amorphous Al0.7Ta0.3O1.8 by ML-r2SCAN+rVV10 (remark: a learned potential made the glass) => Young's modulus E 133 GPa
amorphous Si–C–N–H (26 at.% Si, 16 at.% C, 41 at.% N and 17 at.% H, ρ = 2.283 g/cm³) by ML-r2SCAN+rVV10 (remark: a learned potential made the glass) => Young's modulus E 145 GPa
amorphous Sb27Ge6Se57Te10 by ML-r2SCAN+rVV10 (remark: a learned potential made the glass) => Young's modulus E 18.4 GPa
amorphous Y0.84Hf0.16O1.58 by ML-r2SCAN+rVV10 (remark: a learned potential made the glass) => Young's modulus E 118 GPa
amorphous N11P5Pd22W62 by ML-DFT-r2SCAN (remark: a learned potential made the glass; the modulus is about 15% above a fully relaxed glass's) => Young's modulus E 181 GPa
amorphous Hf0.48Al0.21Ga0.19Zr0.12O1.8 by ML-r2SCAN+rVV10 (remark: a learned potential made the glass) => Young's modulus E 143 GPa
amorphous In0.74Si0.14Zn0.12O1.51 by ML-r2SCAN+rVV10 (remark: a learned potential made the glass) => Young's modulus E 101 GPa
amorphous Zr55Hf32Ti13 oxide by ML-r2SCAN+rVV10 (remark: a learned potential made the glass) => Young's modulus E 141 GPa
amorphous Si5Ta19Ti76 by ML-DFT-r2SCAN (remark: a learned potential made the glass; the modulus is about 15% above a fully relaxed glass's) => Young's modulus E 100 GPa
amorphous Ge59Se41 by ML-r2SCAN+rVV10 (remark: a learned potential made the glass) => Young's modulus E 40.7 GPa
amorphous B49Co41P10 oxide by ML-r2SCAN+rVV10 (remark: a learned potential made the glass) => Young's modulus E 57 GPa
amorphous Sn41Ga39S20 oxide by ML-r2SCAN+rVV10 (remark: a learned potential made the glass) => Young's modulus E 97 GPa